# ML estimates

amorphous Al81Ge19 oxide; ML-r²SCAN+rVV10 (remark: a learned potential made the glass); energy of formation -2.89 eV/atom
Mn4CAl in P2/m, monoclinic, (001) surface plane; ML-r²SCAN; work function φ 4.33 eV
Fd-3m Ag2MoO4(110) on Fm-3m HfO2(110); ML-r²SCAN+rVV10 with HSE06 band edges; valence band offset of Ag2MoO4 with respect to HfO2 0.64 eV
Pd (111)/ML PtTe2 junction; ML-r²SCAN+rVV10 with HSE06 band edges (remark: this method failed a lab check); Schottky barrier Φ_n 1.03 eV
SnS2 in P-4m2, tetragonal, (001) surface plane; ML-r²SCAN+rVV10; ionization potential (IP) 6.63 eV
Tm2Mn2Pb in P2/m; ML-r²SCAN; resistivity ρ at 300 K 113 μΩ-cm
C4H2N4S4 in C2/c, monoclinic; ML-HSE06; predicted energy band gap 2.90 eV
Pd3Sn (100)/Bi2SiO5 (100); ML-r²SCAN+rVV10 with HSE06 band edges (remark: this method failed a lab check); Schottky barrier Φ_n 1.26 eV
NaMg4Bi3 in R-3m, rhombohedral; ML-r²SCAN+rVV10; effective mass of a hole (m*_h) 0.39 m0
GeTe in Fm-3m, cubic, (210) surface plane; ML-r²SCAN; ionization potential (IP) 4.57 eV
SrYAgF6 in P-31c, trigonal; ML-r²SCAN+U; effective mass of a hole (m*_h) 17.8 m0
MnS in P63mc, hexagonal; ML-r²SCAN+rVV10, quasi-harmonic to first order; average linear CTE at 300 K (r2SCAN) 2.6 ×10⁻⁶ K⁻¹